Machine-learning estimates for real and hypothetical materials (not first-principles results)

Formula & Symmetry & Theory & Bulk modulus B$_{0}$ [GPa] \\
\hline
Ti3Zn & Pm-3m & ML-r2SCAN+rVV10 & 115 \\
HoFe6Si2B2 & I4/mmm & ML-r2SCAN meta-GGA & 156 \\
Ba$_{3}$AcSb$_{3}$ & Cc, #9 & ML-r2SCAN+rVV10 & 34.4 \\
Ti$_{2}$AuO & P6$_{3}$/mmc, #194 & ML-r2SCAN meta-GGA & 178 \\